Estimated by a model fitted to DFT

With ML-estimated r2SCAN meta-GGA, we obtain for diffusion of interstitial Cl in anatase titania (q=+3) a migration barrier of 1.44 eV.
With surrogate HSE06 hybrid DFT, we obtain for diffusion of interstitial C in tetragonal zirconium dioxide (q=+4) a migration barrier of 1.58 eV.